Machine-learning estimates (not first-principles results):

compound, space group, system, method, remark, result
GdYO3, #69, temperature: 300 K, ML-r2SCAN+rVV10, -, isotopically pure lattice thermal conductivity 8.5 W/(m K)
Ac2La7BiH24, P213, -, ML-r2SCAN, -, estimated band gap 1.58 eV
ScRhW3O12(10-11) surface, #148, from the bulk band edges, ML-HSE06, -, ionization energy 8.19 eV
CaHf2, #194, -, ML-r2SCAN, -, bulk modulus 60 GPa
monolayer BiOCl supported on Ir(110), -, -, ML-r2SCAN+rVV10, -, unrelaxed work of separation 0.78 J/m²
NiIrAs(001) surface, #129, -, ML-r2SCAN, -, work function 4.85 eV
HfAs2(0001) surface, #181, -, ML-RPBE, -, adsorption energy of OH by RPBE -0.93 eV
Mg2ZnSeS2, #36, temperature: 300 K, ML-r2SCAN, -, isotopically pure lattice thermal conductivity 12.0 W/(m K)
CaTi2WS4O4, #14, -, ML-r2SCAN, -, electron effective mass 1.60 electron masses
Al4C2SeS, I-4, Pd on C's site, ML-DD-RSH-CAM, further charges may be stable, transition level above valence band (+1/0) 1.48 eV
TbHfN2(10-12) surface, #194, -, ML-r2SCAN, -, surface energy 1.74 J/m²
monolayer SnO on Sb(0001), -, -, ML-r2SCAN+rVV10 with HSE06 band edges, this method failed a lab check, electron barrier 1.86 eV